{"compound": "triclinic Zn3(SeO3)2Br2", "space_group": "P-1, triclinic", "method": "ML-DFT-r2SCAN", "enthalpy of formation [eV/atom]": -1.18}
{"compound": "monoclinic Al3Cd3Ga3Te9SeS2", "space_group": "C2/m, monoclinic", "method": "ML-r2SCAN+rVV10", "enthalpy of formation [eV/atom]": -0.58}
{"compound": "orthorhombic PbAl2N4", "space_group": "Cccm, orthorhombic", "method": "ML-r2SCAN+rVV10", "enthalpy of formation [eV/atom]": -0.46}
{"compound": "orthorhombic Sr2Pd3", "space_group": "Immm, orthorhombic", "method": "ML-DFT-r2SCAN", "enthalpy of formation [eV/atom]": -0.62}